Predictions of a model fitted to DFT (not simulated directly).

[ML-r2SCAN+rVV10] C₁₀H₁₀N₂O₈S₂Zn in P1̄, (1̄21) face: ionization energy = 6.53 eV
[ML-r²SCAN] Ca3In2Ti3O12 in Ia-3d, (110) surface: ionization energy = 5.87 eV
[ML-HSE06] ZrPtBa₂O₆ in Fm3̄m: estimated band gap = 3.36 eV
[ML-r²SCAN] Si₃₃.₉La₂.₂O₄₉.₉N₁₄.₁ glass (remark: a learned potential made the glass): estimated gap with tail states = 3.53 eV
[ML-r2SCAN+rVV10 with HSE06 band edges] P63mc AlN(10-10) on P43212 ZnP2(001): valence offset (film less substrate) = -1.68 eV
[ML-HSE06] C8H7NO6 in P21/m: estimated band gap = 3.75 eV
[ML-r2SCAN+rVV10] PbF₂(110) (fluorite structure) covered by CuPd(110) (remark: this method failed a lab check): work of separation = 0.71 J/m²
[ML-r²SCAN] Ba2CrAl3 in P63/mmc, (11-20) surface: work function = 2.84 eV
[ML-r²SCAN] Mo3Os on Ga2AsSb(001): interface energy = 1.23 J/m²
[ML-r2SCAN+rVV10] Ga₂SiS₅ in R3̄m, temperature: 300: mean lattice thermal conductivity with one isotope of each element at 300 K by the Boltzmann equation in r2SCAN = 4.8 W/(m K)
[ML-r2SCAN+rVV10 with HSE06 band edges] monoclinic MoO₂(100)/cubic RbCl(100) (remark: this method failed a lab check): electron barrier = 2.51 eV
[ML-r2SCAN+rVV10] Pmmn Cu3Al(001) on R-3m RbHoS2(0001) (remark: this method failed a lab check): work of separation = 0.34 J/m²
[ML-HSE06 + spin-orbit coupling] Si₀.₁₂₅Ge₀.₈₁₂₅Sn₀.₀₆₂₅/Si₀.₈₁₂₅Ge₀.₁₈₇₅ heterojunction, pseudomorphic on AlAs₀.₈₇₅Sb₀.₁₂₅(001) (remark: this method failed a lab check): electron barrier from the first layer into the second = -0.56 eV
[ML-r²SCAN] Ca3MoO6 in R-3: electron effective mass = 2.58 electron masses
[ML-r2SCAN+rVV10] tetragonal SnO(001)/cubic NdZn(100) interface (remark: this method failed a lab check): work of separation = 1.22 J/m²
[ML-r2SCAN on a learned potential's paths] Au₃Co in Pm3̄m, gold vacancy hopping, path: the easiest: migration barrier = 0.53 eV
[ML-HSE06 + spin-orbit coupling] AlP₀.₂₅Sb₀.₇₅/AlAs₀.₂₅Sb₀.₇₅ heterojunction, pseudomorphic on GaSb(110) (remark: this method failed a lab check): electron barrier from the first layer into the second = 0.14 eV
[ML-r²SCAN] Pt₂ZrHf in Amm2, (113) face: surface energy = 1.85 J/m²
[ML-r2SCAN+rVV10 with HSE06 band edges] monolayer GeS on TiN(110) (remark: this method failed a lab check): electron barrier = 1.23 eV
[ML-r²SCAN] non-crystalline Fe-Co-Al (11 at.% Co and 9 at.% Al, balance Fe) (remark: a learned potential made the glass): density = 7.35 g/cm³
[ML-r²SCAN] non-crystalline Fe-B-Nb (15 at.% B and 9 at.% Nb, balance Fe) (remark: a learned potential made the glass): formation energy = 0.06 eV/atom
[ML-r²SCAN] S in the Ir matrix (T = 600 K): free energy of segregation to grain boundaries = -1.87 eV
[ML-r²SCAN] crystalline Ni₃Tc deposited on amorphous Al₂O₃ (remark: a learned potential made the glass; this method failed a lab check): effective work function = 4.75 eV
[an ML model of a dielectric-dependent hybrid + spin-orbit coupling] β-Ga₂O₃/β-ScGaO₃ heterojunction, pseudomorphic on β-AlIn₀.₅Ga₀.₅O₃(001) (remark: this method failed a lab check): electron barrier from the first layer into the second = 1.02 eV